Machine-learning estimates, not calculations

monoclinic HfO2 in P21/c, As on Hf's site next to interstitial F
functional: ML-predicted hybrid DFT (HSE06)
remark: shallow levels aren't counted
transition level (2−/4−) above E_v: 5.05 eV